Values estimated by a neural network for real and hypothetical materials (not simulated directly):

monoclinic TiS₃ (101̄) on a tetragonal Sr₃SiO₅ (110) substrate
functional: ML-r²SCAN+rVV10 with HSE06 band edges
valence offset (film less substrate): 0.81 eV